According to ML-r2SCAN meta-GGA, Mg2YGd2Si3O11N (No. 82) has a largest shear thickness coupling k2 of 1.3 %.
According to ML-r2SCAN meta-GGA, VSrCsS4 (No. 11) has a r2SCAN gap without the coupling of 1.76 eV.
At the ML-r2SCAN meta-GGA level, Au2Ru3Y3Na10O18 (No. 6) shows a predicted least direct gap of 0.44 eV.
At the ML-r2SCAN meta-GGA level, Fe6Al3U6Ge5 (No. 2) shows a bulk over shear modulus of 1.94.
At the ML-r2SCAN with HSE06 band edges level, the LaOs2/AlGaN2(0001) metal-semiconductor junction (remark: this method failed a lab check) shows a hole barrier of 3.34 eV.
According to ML-HSE06 hybrid DFT, Cs3GaSiAuF9 (No. 14) has a reflectance below the gap of 0.0414.
At the ML-r2SCAN meta-GGA level, Ga5PdSc6 (No. 65) shows a transverse sound speed of 2.43 km/s.
At the ML-r2SCAN meta-GGA level, Re2Pd (No. 63) shows a lowest plasmon of 14.0 eV.